Machine-learning estimates, not calculations

According to estimated HSE06 hybrid DFT, a complex of substitutional potassium on the silicon site and a native oxygen interstitial in alpha-quartz SiO2 (remark: shallow levels aren't counted) has a (3-/5-) level relative to the valence band maximum of 5.96 eV.
At the ML-estimated HSE06 hybrid DFT level, a complex of substitutional indium on the gallium site and nitrogen in an interstitial position in β-Ga2O3 (remark: shallow levels aren't counted) shows a (1+/0) level relative to the valence band maximum of 2.31 eV.